TiRh3Ga2 (P4/mmm) | ML-r2SCAN | imaginary dielectric function ε_2 (interband only) at 2 eV: 19
La3AgCu3 (Imm2, No. 44) | ML-r2SCAN | imaginary dielectric function ε_2 (interband only) at 2 eV: 11
manganese aluminum boride (Cmmm, No. 65) | ML-r2SCAN | imaginary dielectric function ε_2 (interband only) at 2 eV: 15
Al8Sb2Ru3Au6 (P4/mbm, No. 127) | ML-r2SCAN | imaginary dielectric function ε_2 (interband only) at 2 eV: 19